Estimates, from a fitted model

# ML-estimated bandgap [electron volts]; ML-estimated average volume per atom [Å³/atom]
BaGe$_2$O$_5$ 4.45 14.1
Cs6TaMn3CrS10 1.89 30
Li$_2$Zn$_2$In$_2$SnS$_8$ 2.88 22
Na$_{2.97}$AsAu$_{0.03}$ 1.00 25
BiI$_{0.35}$Br$_{0.65}$ 0.17 35
K$_3$MnTeCl$_9$ 2.57 28
LaDyS$_3$ 2.22 24
Sr(AlS$_2$)$_2$ [No. 14] 4.84 23
Lu$_2$CdS$_{3.85}$Te$_{0.15}$ 2.43 24
Ba2YbBi0.04Sb0.96O6 3.64 14.7
Cs$_{1.8}$Tl$_{0.2}$TeBr$_4$I$_2$ 1.79 39
Cs$_{0.03}$W$_{0.97}$O$_3$ 2.85 13.9
Ba$_{0.4}$Sr$_{0.6}$O 4.89 18.7
BaNiBi$_2$O$_5$ 2.01 15.7
Sb0.21Bi0.79SeI 1.35 32
InAs0.73Sb0.27 0.19 29
Rb2GaPd3Se6 1.28 27
Sb$_2$Te$_{2.79}$S$_{0.21}$ 0.36 32
CuBi$_2$S$_4$ 0.53 23
Ca$_3$Ga$_2$As$_4$ 1.19 24
ZnO$_{0.21}$S$_{0.79}$ 3.08 18.0
CdAg2SiS4 2.72 22
Ge(SO3)2 5.79 14.2
BaMnB$_2$S$_6$ 2.72 21